{"compound": "rhodium sesquioxide(II)", "system": "interstitial H", "method": "ML-HSE06", "remark": "further charges may be stable", "ε(+/0) − E_v [eV]": 1.98}
{"compound": "yttrium zirconate", "space_group": "P-1, no. 2", "system": "interstitial H", "method": "ML-HSE06", "remark": "further charges may be stable", "ε(+/0) − E_v [eV]": 3.90}
{"compound": "SrHfN2", "space_group": "P4/nmm", "system": "interstitial N", "method": "ML-r²SCAN with HSE06 band edges", "remark": "further charges may be stable", "ε(+/0) − E_v [eV]": 0.98}
{"compound": "Ni3Cr10O18", "space_group": "P-3", "system": "interstitial Cr", "method": "ML-r²SCAN with HSE06 band edges", "remark": "further charges may be stable", "ε(+/0) − E_v [eV]": 3.15}
{"compound": "BaPt2S3", "space_group": "P41212", "system": "Y on Ba's site", "method": "ML-HSE06", "remark": "further charges may be stable", "ε(+/0) − E_v [eV]": 1.99}
{"compound": "InGa2N3", "space_group": "Cmc21, no. 36", "system": "Cr dopant on a Ga site", "method": "ML-HSE06", "remark": "further charges may be stable", "ε(+/0) − E_v [eV]": 1.77}
{"compound": "Na2Mg2NiH6", "space_group": "Pnma, no. 62", "system": "Ni vacancy defect", "method": "ML-DD-RSH-CAM", "remark": "further charges may be stable", "ε(+/0) − E_v [eV]": 1.00}
{"compound": "Ti3Be4TeRu3Se3S9", "space_group": "P1, no. 1", "system": "interstitial Na", "method": "ML-r²SCAN with HSE06 band edges", "remark": "further charges may be stable", "ε(+/0) − E_v [eV]": 1.25}
{"compound": "Ge3Ir2O3", "space_group": "R-3, no. 148", "system": "Ir vacancy defect", "method": "ML-HSE06", "remark": "further charges may be stable", "ε(+/0) − E_v [eV]": 0.26}
{"compound": "zinc silicon phosphide", "space_group": "I-42d, no. 122", "system": "Si on the P site", "method": "ML-HSE06", "remark": "further charges may be stable", "ε(+/0) − E_v [eV]": 0.21}
{"compound": "SrBi2Al4O10", "space_group": "P21/c, no. 14", "system": "native O interstitial", "method": "ML-r²SCAN with HSE06 band edges", "remark": "further charges may be stable", "ε(+/0) − E_v [eV]": 0.90}
{"compound": "cinnabar mercuric telluride", "system": "interstitial Cu", "method": "ML-HSE06", "remark": "further charges may be stable", "ε(+/0) − E_v [eV]": 1.06}
{"compound": "MgGeTe2", "space_group": "R-3m, no. 166", "system": "Al dopant on a Mg site", "method": "ML-r²SCAN+rVV10 with HSE06 band edges", "remark": "further charges may be stable", "ε(+/0) − E_v [eV]": 0.56}
{"compound": "AlPSe4", "space_group": "P-42c, no. 112", "system": "F dopant on a Se site", "method": "ML-DD-RSH-CAM", "remark": "further charges may be stable", "ε(+/0) − E_v [eV]": 0.77}
{"compound": "SrCaP2", "space_group": "P-62m, no. 189", "system": "C dopant on a P site", "method": "ML-DD-RSH-CAM", "remark": "further charges may be stable", "ε(+/0) − E_v [eV]": 0.75}
{"compound": "Cu3NbTe4", "space_group": "P-43m, no. 215", "system": "I dopant on a Te site", "method": "ML-r²SCAN+rVV10 with HSE06 band edges", "remark": "further charges may be stable", "ε(+/0) − E_v [eV]": 1.06}
{"compound": "aluminum nitride", "space_group": "Fm-3m, no. 225", "system": "Si dopant on an Al site", "method": "ML-HSE06", "remark": "further charges may be stable", "ε(+/0) − E_v [eV]": 5.37}
{"compound": "ZnO", "space_group": "P63mc", "system": "Al on Zn's site", "method": "ML-r2SCAN", "remark": "further charges may be stable", "ε(+/0) − E_v [eV]": 2.41}
{"compound": "Hg3ZnS4", "space_group": "P-43m, no. 215", "system": "As dopant on a S site", "method": "ML-HSE06", "remark": "further charges may be stable", "ε(+/0) − E_v [eV]": 0.47}
{"compound": "Ag2InGaS4", "space_group": "I-4, no. 82", "system": "Cr dopant on a Ga site", "method": "ML-HSE06", "remark": "further charges may be stable", "ε(+/0) − E_v [eV]": 0.35}
{"compound": "YbVO4", "space_group": "I41/amd", "system": "Mg on Yb's site", "method": "ML-r²SCAN with HSE06 band edges", "remark": "further charges may be stable", "ε(+/0) − E_v [eV]": 0.63}
{"compound": "stannite-type CuZn2InSe4", "system": "Ni dopant on a Zn site", "method": "ML-HSE06", "remark": "further charges may be stable", "ε(+/0) − E_v [eV]": 0.01}
{"compound": "Rb3SmP2S8", "space_group": "P21", "system": "P on Rb's site", "method": "ML-r²SCAN+rVV10 with HSE06 band edges", "remark": "further charges may be stable; 4f levels left out", "ε(+/0) − E_v [eV]": 1.03}
{"compound": "LaTaO4", "space_group": "Pnc2", "system": "Mg on La's site", "method": "ML-r²SCAN with HSE06 band edges", "remark": "further charges may be stable", "ε(+/0) − E_v [eV]": 0.87}
{"compound": "Pa3Rh3Sb4", "space_group": "I-43d", "system": "Se on Sb's site", "method": "ML-HSE06", "remark": "further charges may be stable", "ε(+/0) − E_v [eV]": 0.64}
{"compound": "KBi2CuS4", "space_group": "Cmc21, no. 36", "system": "Mg dopant on a Cu site", "method": "ML-HSE06", "remark": "further charges may be stable", "ε(+/0) − E_v [eV]": 1.49}
{"compound": "BaSr3O4", "space_group": "Cmmm", "system": "Cu on Sr's site", "method": "ML-r²SCAN with HSE06 band edges", "remark": "further charges may be stable", "ε(+/0) − E_v [eV]": 0.97}
{"compound": "Na2HgO2", "space_group": "I4/mmm, no. 139", "system": "Cl dopant on an O site", "method": "ML-HSE06", "remark": "further charges may be stable", "ε(+/0) − E_v [eV]": 1.86}
{"compound": "Al3GaO6", "space_group": "Ia-3, no. 206", "system": "native O interstitial", "method": "ML-HSE06", "remark": "further charges may be stable", "ε(+/0) − E_v [eV]": 1.09}
{"compound": "magnesium metavanadate", "space_group": "C2/m, no. 12", "system": "Mo dopant on a vanadium site", "method": "ML-r²SCAN with HSE06 band edges", "remark": "further charges may be stable", "ε(+/0) − E_v [eV]": 3.23}
{"compound": "Ag2HgSiSeS3", "space_group": "Cm, no. 8", "system": "Si vacancy defect", "method": "ML-HSE06", "remark": "further charges may be stable", "ε(+/0) − E_v [eV]": 0.75}
{"compound": "SrTi4(AsO4)6", "space_group": "R-3, no. 148", "system": "O vacancy defect", "method": "ML-HSE06", "remark": "further charges may be stable", "ε(+/0) − E_v [eV]": 2.42}